Machine-learning estimates, not calculations

ZrO2 (space group P42/nmc), S migration by the interstitial mechanism, tetragonal, charge +2
functional: surrogate HSE06 hybrid DFT
migration barrier: 1.41 eV

baddeleyite-type hafnium(IV) oxide, vacancy–aluminum complex (V_Hf–Al_Hf)
functional: ML-estimated HSE06 hybrid DFT
pair binding energy for (Al_Hf–V_Hf)^{3-} from Al_Hf^{-} + V_Hf^{2-} (energy cost of separating the pair): 0.76 eV

α-aluminum(III) oxide (space group R-3c, rhombohedral), beryllium–carbon complex (Be_i–C_O)
functional: estimated HSE06 hybrid DFT
pair binding energy for neutral pair from neutral constituents (energy cost of separating the pair): 6.88 eV

wurtzite GaN (space group P63mc), Te on N's site next to a vacancy of Ga
functional: ML-estimated HSE06 hybrid DFT
pair binding energy for neutral pair from neutral constituents (energy cost of separating the pair): 5.98 eV

4H-carborundum, vacancy–platinum complex (V_Si–Pt_C)
functional: ML-HSE06 hybrid DFT
remark: shallow levels aren't counted
charge-state transition level (3+/2+) referenced to the VBM: 0.26 eV